Surrogate-model predictions

* rutile SnO2, nearest-neighbor pair of a C interstitial and a missing O atom: ML-HSE06 binding energy (positive if they attract) (v_O(0) + C_i(+2) → v_O–C_i(+2)) 1.62 eV
* α-Al2O3, Ga_Al-Se_O pair: ML-predicted HSE06 energy released by the reaction Ga_Al(0) + Se_O(+2) → Ga_Al–Se_O(+2) 0.3 eV
* zircon-type HfSiO4, La_Hf-N_i pair: surrogate HSE06 (remark: shallow levels aren't counted) E_C − ε(0/-1) 4.18 eV
* rutile GeO2, O on Ge's site next to a vacancy of Ge: ML-HSE06 complex binding energy for total charge +2 1.59 eV
* silicon, Pt at a Si site paired with a N interstitial: ML-estimated HSE06 reaction energy gain for Pt_Si(-1) + N_i(0) → Pt_Si–N_i(-1) 1.62 eV
* Pt in Fm-3m, Br_Pt bound to a nearest-neighbour Pt vacancy, fcc: ML-predicted r2SCAN migration barrier 0.98 eV
* zinc-blende SiGe in F-43m, O_Si-Sn_Ge pair, an ordered alloy: ML-HSE06 (remark: shallow levels aren't counted) CBM-referenced depth of ε(0/-1) 0.09 eV
* GaN, I_N–V_N complex in the +3 charge state, wurtzite: ML-estimated HSE06 diffusion barrier 4.16 eV
* Cu2O in Pn-3m, interstitial Re diffusion, cuprite, charge +3: ML-estimated HSE06 migration barrier 1.42 eV
* InGaZnO4 in P2/m, Al on the In site paired with a Ti atom occupying a Zn site, an ordered alloy: surrogate HSE06 binding energy, neutral complex from neutral partners 0.07 eV
* zinc-blende ZnSe in F-43m, first-neighbour pair formed by one S atom in place of a host Se atom and interstitial Cu: ML-HSE06 (remark: shallow levels aren't counted) thermodynamic charge transition level (+1/-1) from the valence band 2.29 eV
* zinc-blende GaAs in F-43m, nearest-neighbor pair of an indium atom occupying a gallium site and carbon in place of one arsenic atom: estimated HSE06 binding energy, neutral complex from neutral partners 0.07 eV
* rhombohedral LaAlO3, nearest-neighbor pair of a Zr atom occupying an Al site and Nb on the La site: estimated HSE06 binding energy for all-neutral constituents 0.87 eV
* 4H-SiC, one Ti atom in place of a host Si atom adjacent to O substituting for Si: ML-HSE06 binding energy (attraction positive) for O_Si(+2) + Ti_Si(0) → O_Si–Ti_Si(+2) 0.42 eV
* beta-Si3N4, nearest-neighbor pair of a Mg_Si substitution and a Be_Si substitution: estimated HSE06 equilibrium binding energy at the valence band's top 1.51 eV
* CuAu-type In0.5Ga0.5As, defect pair of vanadium at an interstitial site and a Sn substitutional on In, ordered alloy: ML-estimated DFT-HSE06 binding energy (positive if they attract) (Sn_In(+1) + vanadium_i(+1) → Sn_In–vanadium_i(+2)) -0.21 eV
* sinoite (Si2N2O), nearest-neighbour pair of interstitial Cu and a vacancy left by a missing O atom: estimated HSE06 binding energy for v_O(-1) + Cu_i(-1) → v_O–Cu_i(-2) 1.3 eV
* zinc-blende GaSb, substitutional Ta on the Ga site next to the F_i defect: ML-predicted HSE06 binding energy (positive if they attract) (Ta_Ga(0) + F_i(+1) → Ta_Ga–F_i(+1)) 0.22 eV
* monoclinic HfO2, Cu_Hf-Be_i pair: ML-predicted HSE06 binding energy (Fermi level at mid-gap) 2.67 eV
* c-BAs, complex of substitutional Be on the B site and one Zn atom in place of a host B atom at nearest-neighbour separation: estimated HSE06 binding energy (positive if they attract) (Fermi level at mid-gap) -0.47 eV
* wurtzite AlN in P63mc, Se occupying one N site directly beside an empty Al lattice site: ML-HSE06 (remark: shallow levels aren't counted) 0/-1 level relative to the VBM 2.59 eV
* β-Ga2O3, Ge_Ga-Se_O complex: estimated HSE06 (remark: shallow levels aren't counted) transition level below conduction band (+5/+3) 3.78 eV
* bixbyite In2O3, nitrogen replacing an oxygen atom beside chlorine replacing an oxygen atom: ML-estimated HSE06 (remark: shallow levels aren't counted) (+5/+4) level measured from the valence band maximum 0.72 eV
* 2H-WS2 in P63/mmc, Nb occupying one W site and Mn at a site normally held by W side by side: estimated HSE06 (remark: shallow levels aren't counted) 0/-1 level relative to the VBM 0.88 eV
* ZrO2 in P42/nmc, In on Zr moving with a neighbouring V_Zr carrying total charge -5, tetragonal: estimated r2SCAN rate-limiting migration barrier 2.84 eV
* c-BN, iodine substituting for nitrogen beside a calcium atom occupying a boron site: ML-predicted HSE06 pair binding energy (Ca_B(0) + I_N(+2) → Ca_B–I_N(+2)) 1.53 eV
* HfZrO4 in Pc, Si_Zr substitutional defect as a nearest neighbour of a single F atom replacing O, an ordered alloy: surrogate HSE06 binding energy (Fermi level at the conduction band's bottom) 1.1 eV
* 2H-MoS2, niobium substituting for molybdenum paired with phosphorus substituting for molybdenum: ML-predicted HSE06 binding energy (positive if they attract) (between neutral defects) 0.15 eV
* rhombohedral YOF, S interstitial in charge state 0: ML-estimated r2SCAN long-range migration barrier 1.14 eV
* α-quartz SiO2, Cu on Si's site next to Ga on Si's site: estimated HSE06 binding energy with the Fermi level at mid-gap -0.67 eV
* Ge in Fd-3m, 0 state of Ge-site Sb with an adjacent Ge vacancy, diamond-cubic: surrogate r2SCAN long-range migration barrier 0.91 eV
* Y2O3 in Ia-3, Pd migration by the interstitial mechanism, bixbyite, charge +1: ML-predicted r2SCAN kinetic barrier to long-range diffusion 0.86 eV